To the reader: each result here is what a machine-learned model estimates the named functional would give, not a calculation or measurement. Some random noise has been added.

The value we adopt for the ML-estimated r2SCAN solute segregation energy (energy with the dopant at its preferred interface site less that with it in the semiconductor) of the In-on-Si substitution placed at the Ca-on-SiGe(110) interface (remark: an idealized interface) is about -0.6 eV.
When an extra Ta atom between lattice sites at the interface between Cu (fcc) and Si(111) (remark: an idealized interface) is treated with ML-estimated r2SCAN, the segregation energy (dopant energy at the best interface site minus that inside the semiconductor) is about -1.5 eV.
[ML-estimated r2SCAN] The segregation energy (minimum dopant energy over interface sites minus its energy within the semiconductor) for Se at a site normally held by Si at the Si(110) face beneath a layer of Hf2Cu (relaxed from COD 1524980) (remark: an idealized interface) is about -2.1 eV.
The ML-estimated r2SCAN functional places the segregation energy (best interface site versus semiconductor bulk, negative values favour pile-up) for interstitial Al at the interface between Ti3Au and Ge(110) (remark: an idealized interface) at -2.6 eV.
Going by ML-estimated r2SCAN, the segregation energy per dopant atom for an interface between Mg and Si(111) containing an interstitial B atom (remark: an idealized interface) should be -4.01 eV.
For a single Cl interstitial at the boundary between SiGe(110) and a film of ScNi5 (remark: an idealized interface), the segregation energy per atom (most stable interface position minus a position inside the semiconductor) expected from ML-estimated r2SCAN is about -3.0 eV.
When one H atom in an interstitial position sitting between the CuGa2 film and the Si(111) surface (remark: an idealized interface) is treated with ML-estimated r2SCAN, the segregation energy is about -0.54 eV.
